Wherever a method is named below, the value is a machine-learned estimate of what it would give, not a calculation or measurement. Some random noise has been added.

Going by surrogate HSE06, the pairwise binding energy for monolayer MoSe2 containing a single Ag adatom and a single Se vacancy as nearest neighbours (remark: all defects neutral) should be about 2.53 eV.
According to surrogate r2SCAN, the work of separation for Ru(0001) on O-ended delafossite-type PdCoO2(0001) with C at 6.3 atoms per nm² between them (remark: not checked against measurements) equals 2.5 J/m2.
The surrogate HSE06 functional places the pairing energy (isolated neutral defects minus neutral pair, positive if bound) for a single H atom replacing O paired with the Re-on-Si substitution at nearest-neighbour distance in hafnon, HfSiO4 at about 1.11 eV.
With the surrogate r2SCAN+rVV10 functional, the relaxed separation energy per unit area for an overlayer of Cr(110) on Y2SiO5(001) (X2 oxyorthosilicate structure) with 1.1e15 atoms/cm² of Mg at the buried interface (remark: this method failed a lab check: a work of adhesion's change between two substrates) works out to 1.1 J/m².
For the binding energy of the 1NN complex of the Sb-on-O substitution with an interstitial Pd atom in θ-Al2O3 (remark: all defects neutral), surrogate HSE06 yields 4.0 eV.
Modelling an extra Ru atom between lattice sites at the interface that SiGe(110) forms with La (fcc) (remark: an idealized interface) with surrogate r2SCAN, one finds that the minimum segregation energy (interface minus semiconductor interior, at the most favourable site) is -1.89 eV.
Surrogate HSE06 puts the binding energy (separated minus paired, all defects neutral) for hafnon, HfSiO4 containing Sb at a site normally held by O and one F atom in an interstitial position as nearest neighbours at 2.4 eV.
Method: surrogate HSE06; property: association energy (energy released on pairing, with all species neutral); structure: the Ta-on-Mo substitution and one Al atom in place of a host Mo atom in adjacent positions in the monolayer MoS2 lattice; value: 1.1 eV.
The value we adopt for the surrogate r2SCAN segregation energy (negative when the best interface site is more stable than a site inside the semiconductor) of Sb on a host lattice site at an interface site in the Cu3Se2 (relaxed from COD 9009856)/Si(110) stack (remark: an idealized interface) is -0.90 eV.
Next is the centre in hexagonal La2O3 resulting from the capture of one C atom in an interstitial position by the V_La defect, where surrogate HSE06 puts the defect binding energy (pair and separate parts all uncharged, positive means bound) at about 4.9 eV.
The surrogate HSE06 value of the neutral complex binding energy for an interstitial Zr atom immediately neighbouring a single Ru interstitial in silicon is about 1.04 eV.
For the amorphous HfO2/Ge(001) interface with O at an interstitial site (remark: an idealized interface; a learned potential made the glass), surrogate r2SCAN gives the interface segregation energy (referenced to the dopant inside the semiconductor, negative if the best interface site attracts it) as about -0.9 eV.
Turning to the Pt3Sn(111)/V-ended aluminium diboride-type VB2(0001) junction incorporating Ti at 0.69 monolayer coverage (remark: not checked against measurements), the surrogate r2SCAN work of separation amounts to 4.9 J/m2.
